Neural-network predictions for real and hypothetical materials (not first-principles results).

When InTcFe2 (space group Cmcm) is calculated with ML-r²SCAN, the formation enthalpy is 0.1 eV atom⁻¹.
When the (B_Sb + Sb_B) defect complex in Sr3SbBO3 (space group P63/mmc) (charge: 0) is calculated with ML-r²SCAN, the antisite pair formation energy (nearby sites) is 7.1 eV.